Estimated by a model fitted to DFT

According to surrogate r²SCAN+rVV10, R-3m NaInSe2(10-14) on P4/nmm LaOBr(001) has an ideal work of separation (W$_{sep}$) of 0.44 J/m². At the surrogate r²SCAN+rVV10 level, the orthorhombic Pd$_3$B(010)/ε-GaSe(0001) interface (remark: this method failed a lab check: work of separation) shows an ideal work of separation (W$_{sep}$) of 0.92 J/m². At the surrogate r²SCAN+rVV10 level, the orthorhombic Ti$_3$B$_4$(001)/aragonite-type LaBO$_3$(011) interface (remark: this method failed a lab check: work of separation) shows an ideal work of separation (W$_{sep}$) of 1.28 J/m². At the surrogate r²SCAN+rVV10 level, the orthorhombic V$_3$B$_4$(001)/fcc Rh(111) interface shows an ideal work of separation (W$_{sep}$) of 5.47 J/m². At the surrogate r²SCAN+rVV10 level, the rhombohedral RbErS$_2$(10-14)/cubic NaBr(110) interface shows an ideal work of separation (W$_{sep}$) of 0.45 J/m². According to surrogate r²SCAN+rVV10, the hexagonal Y$_5$Ge$_3$(0001)/tetragonal FePt(001) interface has an ideal work of separation (W$_{sep}$) of 3.66 J/m². According to surrogate r²SCAN+rVV10, the trigonal PtSe$_2$(0001)/monoclinic Co$_2$Al$_9$(101) interface has an ideal work of separation (W$_{sep}$) of 1.32 J/m². At the surrogate r²SCAN+rVV10 level, the orthorhombic FeAl$_6$(001)/cubic Ni$_3$Ge(110) interface shows an ideal work of separation (W$_{sep}$) of 4.51 J/m².